Estimates, from a fitted model

Columns: ML-estimated bandgap [electronvolts]; ML-estimated average volume per atom [Å³]; ML-estimated θ_D [K]; ML-estimated thermal conductivity k [W/(m K)]; ML-estimated formation enthalpy [eV/atom]
CdCaCl<sub>2</sub>F<sub>2</sub> | 6.11 18.0 279 1.4 -2.7
Li2SmCd2P3S12 | 2.65 22 258 1.0 -0.9
Na<sub>3</sub>SeF | 3.71 18.5 359 2.6 -1.9
Pnma GaBa<sub>3</sub>O<sub>4</sub>Cl | 4.73 19.3 287 1.5 -2.9
CdAg<sub>2</sub>GeO<sub>0.25</sub>Se<sub>3.75</sub> | 1.50 25 176 0.42 -0.38
InTa0.1Sb0.9O4 | 3.81 11.9 492 19 -1.9
AlGd<sub>4</sub>SbS<sub>9</sub> | 2.32 22 270 0.76 -1.8
NiCa<sub>2</sub>SO<sub>6</sub> | 4.23 11.7 488 3.0 -2.4